Output of a DFT surrogate for materials that may not exist (not first-principles results):

| crystal | method | remark | unrelaxed Wad [J m⁻²] |
|---|---|---|---|
| a-HfO2 covered by crystalline IrRu | ML-r2SCAN | a learned potential made the glass | 1.5 |
| a-Al2O3 covered by largely disordered PbTi, interfacial oxygen 7 nm⁻² | ML-r2SCAN | a learned potential made the glass | 2.7 |
| a-ZrO2 covered by Re3W | ML-r2SCAN | a learned potential made the glass | 3.0 |
| a-HfO2 covered by crystalline Hf3Mo | ML-r2SCAN | a learned potential made the glass | 3.9 |
| Au3Ru on amorphous HfO2 | ML-r2SCAN | a learned potential made the glass | 0.7 |
| a-HfSiO4 covered by Co3Rh | ML-r2SCAN | a learned potential made the glass | 1.1 |
| a-Al2O3 covered by largely disordered BeIr | ML-r2SCAN | a learned potential made the glass | 2.7 |
| a-ZrO2 covered by Re3Mn | ML-r2SCAN | a learned potential made the glass | 3.0 |